A fitted model's guesses for materials that may not exist (not simulated directly):

MnMg2MoN2 in Pmma
functional: ML-DFT (r2SCAN)
modulus of elasticity in shear: 85 GPa

Pnnm FeAs2(101) on Im-3m Ta(100)
functional: ML-r2SCAN+rVV10
remark: this method failed a lab check
separation work: 4.19 J/m2

MgMnPuO6 in P-31c
functional: ML-DFT (r2SCAN)
mh: 5.0 m_e

In3GaPb3Se7S3 in P3m1, S on Se's site, in the growth that favours it most
functional: ML-r2SCAN+rVV10 with HSE06 band edges
remark: further charges may be stable
formation energy (EF = Eg/2): -0.06 eV

a-P0.62Zn0.2Sn0.09In0.09Ox
functional: ML-r2SCAN+rVV10
remark: a learned potential made the glass
E: 60 GPa

Si(110) covered by AuIn2, with F segregated at the interface
functional: ML-r2SCAN with HSE06 band edges
remark: this method failed a lab check
n-SBH: 0.63 eV

NaSc3AlNiF15 in P-31c
functional: ML-DFT (r2SCAN)
estimated bandgap energy: 4.09 eV

amorphous silicon zirconium oxynitride (Si0.93Zr0.07O0.082N1.279)
functional: ML-r2SCAN+rVV10
remark: a learned potential made the glass
E: 238 GPa

AlGaN2(10-10) covered by ScZn12
functional: ML-DFT (r2SCAN)
interfacial energy: 1.10 J/m2

CdS(11-20) (P63mc)/MgTi2O5(001) (Cmcm) heterointerface
functional: ML-r2SCAN+rVV10 with HSE06 band edges
Ev(CdS) - Ev(MgTi2O5): 1.09 eV

Ti4Be2C5(10-14) surface in R-3m
functional: ML-DFT (r2SCAN)
E_vac − EF: 4.41 eV

SnCa2MgPd in P4/mmm
functional: ML-DFT (r2SCAN)
enthalpy of formation: -0.63 eV atom⁻¹